Machine-learning estimates, not calculations

estimated HSE06 run on 4H-SiC, complex of La on the Si sublattice and one Mg atom in place of a host Si atom at nearest-neighbour separation (remark: shallow levels aren't counted) finished: energy of the 0/-1 transition above the valence band top = 0.84 eV
estimated HSE06 run on monoclinic HfO2, Sr-on-Hf substitution immediately neighbouring Si substituting for O (remark: shallow levels aren't counted) finished: (+2/0) level measured from the valence band maximum = 3.19 eV